Estimates for ideal, clean interfaces

According to ML-estimated r2SCAN+rVV10, C2/m Nb₆C₅(110)/R3̄m Ba₃P₂O₈(011̄5) (remark: this method failed a lab check: work of separation) has a W_sep of 1.55 J/m^2.
According to ML-estimated r2SCAN+rVV10, Pnma SrH₂(100)/R3m InSe(0001) has a W_sep of 0.37 J/m^2.
According to ML-estimated r2SCAN+rVV10, F4̄3m LiZnP(110)/P2₁/c LaVO₄(010) has a W_sep of 1 J/m^2.
At the ML-estimated r2SCAN+rVV10 level, C2/m NbAs₂(201̄)/P4/nmm Ta₂Se(001) shows a W_sep of 0.63 J/m^2.
At the ML-estimated r2SCAN+rVV10 level, Pm3̄n V₃Si(100)/Pnnm NiSb₂(101) shows a W_sep of 2.95 J/m^2.
According to ML-estimated r2SCAN+rVV10, Fm-3m HfO2(110) on I-42d AgAlSe2(101) has a W_sep of 1.13 J/m^2.
According to ML-estimated r2SCAN+rVV10, I41/amd YPO4(110) on I41/amd BaCu2O2(100) has a W_sep of 0.72 J/m^2.
At the ML-estimated r2SCAN+rVV10 level, the Pb(001)/Hf-terminated SrHfO₃(101) (orthorhombic perovskite type) interface (remark: this method failed a lab check: a work of adhesion's change between two substrates) shows a W_sep of 0.66 J/m^2.
According to ML-estimated r2SCAN+rVV10, P6₃/mmc Co(0001)/P6₃/mmc Na₃Sb(101̄0) (remark: this method failed a lab check: work of separation) has a W_sep of 1.13 J/m^2.
At the ML-estimated r2SCAN+rVV10 level, Pm3̄m NdZn(110)/P4₂/mnm IrO₂(100) shows a W_sep of 4.41 J/m^2.
According to ML-estimated r2SCAN+rVV10, Pm-3m MgAu(100) on C2/m TaSb2(20-1) has a W_sep of 1.72 J/m^2.
At the ML-estimated r2SCAN+rVV10 level, Im-3m Ta(100) on Pnnm CaCl2(100) (remark: this method failed a lab check: work of separation) shows a W_sep of 0.63 J/m^2.
According to ML-estimated r2SCAN+rVV10, Pm-3m Na3OCl(110) on Pa-3 MgSe2(110) has a W_sep of 0.95 J/m^2.
According to ML-estimated r2SCAN+rVV10, I4₁/a AgTcO₄(112)/P6₃mc CdS(112̄0) has a W_sep of 0.66 J/m^2.
At the ML-estimated r2SCAN+rVV10 level, Fm-3m ThGe(100) on Pnnm Pd2B(010) shows a W_sep of 2.46 J/m^2.
At the ML-estimated r2SCAN+rVV10 level, Fm3̄m Xe(100)/P6₂22 CrSi₂(101̄0) shows a W_sep of 0.31 J/m^2.
According to ML-estimated r2SCAN+rVV10, P-6m2 WC(10-10) on Fm-3m BaSe(100) (remark: this method failed a lab check: work of separation) has a W_sep of 0.81 J/m^2.
According to ML-estimated r2SCAN+rVV10, Pm3̄m LaMg(110)/Pnnm FeSe₂(101) (remark: this method failed a lab check: work of separation) has a W_sep of 2.27 J/m^2.
According to ML-estimated r2SCAN+rVV10, Pm3̄m VRh₃(100)/R3̄m Sb(0001) has a W_sep of 2.49 J/m^2.
According to ML-estimated r2SCAN+rVV10, P2₁/m TaSe₃(102̄)/P2₁/m Ta₂Se₃(101̄) has a W_sep of 0.45 J/m^2.
According to ML-estimated r2SCAN+rVV10, Imm2 Cu₂GeTe₃(101)/P4₂/mnm MoO₂(100) has a W_sep of 0.63 J/m^2.
According to ML-estimated r2SCAN+rVV10, Pm3̄m ZrRu(110)/Pm3̄m PrCd(100) has a W_sep of 2.73 J/m^2.
At the ML-estimated r2SCAN+rVV10 level, the La(111)/HfN(110) (rock salt type) interface (remark: this method has passed no lab check, and failed one on pairs that react) shows a W_sep of 3.14 J/m^2.
According to ML-estimated r2SCAN+rVV10, P6₃/mmc Mg(101̄0)/Pnma Co₂Si(001) has a W_sep of 2.49 J/m^2.
At the ML-estimated r2SCAN+rVV10 level, P63/mmc AuSn(10-10) on P63/mmc Ta2GaC(0001) shows a W_sep of 3.18 J/m^2.
According to ML-estimated r2SCAN+rVV10, P3̄m1 SnSe₂(0001)/P6₃mc GaN(0001)A has a W_sep of 0.76 J/m^2.
At the ML-estimated r2SCAN+rVV10 level, P6₃/mmc Hf(101̄0)/Pnma LaBO₃(100) (remark: this method failed a lab check: work of separation) shows a W_sep of 1.8 J/m^2.
According to ML-estimated r2SCAN+rVV10, Imm2 Cu₂SnTe₃(101)/Pm3̄m LuMg(100) has a W_sep of 2.57 J/m^2.
According to ML-estimated r2SCAN+rVV10, Pm-3m PrMg(110) on Pm-3m KHgF3(110) (remark: this method failed a lab check: work of separation) has a W_sep of 4.05 J/m^2.
According to ML-estimated r2SCAN+rVV10, Im3̄m Fe(110)/R3̄m KLaO₂(101̄4) (remark: this method failed a lab check: work of separation) has a W_sep of 0.64 J/m^2.
At the ML-estimated r2SCAN+rVV10 level, P6₃/mmc ZrNi₃(101̄0)/I4̄2d AgGaS₂(110) (remark: this method failed a lab check: work of separation) shows a W_sep of 2.43 J/m^2.
According to ML-estimated r2SCAN+rVV10, P2₁3 CoSi(100)/Fm3̄m ScB₁₂(110) has a W_sep of 3.47 J/m^2.